Estimates for ideal, clean interfaces

## film of R-3m PtCoO2(01-12) on I4/mmm Cs2HgO2(110)
ML-predicted r²SCAN+rVV10 results
remark: this method failed a lab check: work of separation
work of separation: 0.8 J/m²

## film of P4mm BaTiO3(110) on Fddd Sc2Te3(001)
ML-predicted r²SCAN+rVV10 results
work of separation: 1.3 J/m²

## film of P3121 BaZnO2(10-10) on R3m InSe(0001)
ML-predicted r²SCAN+rVV10 results
work of separation: 0.4 J/m²

## film of Pbcn W2C(101) on Pnma Mg2SiO4(100)
ML-predicted r²SCAN+rVV10 results
remark: this method failed a lab check: work of separation
work of separation: 1.8 J/m²

## film of P42/mnm MgF2(110) on F-43m TmNiSb(100)
ML-predicted r²SCAN+rVV10 results
work of separation: 0.9 J/m²

## film of Pnma BaCl2(001) on F-43m ZnSe(111)B
ML-predicted r²SCAN+rVV10 results
work of separation: 0.6 J/m²

## Ru(0001) on SiC(10−10) (4H structure)
ML-predicted r²SCAN+rVV10 results
remark: this method failed its lab check
work of separation: 3.6 J/m²

## I-42d ZnSnP2(100) on I4/mmm Sr2ZnN2(001)
ML-predicted r²SCAN+rVV10 results
work of separation: 0.9 J/m²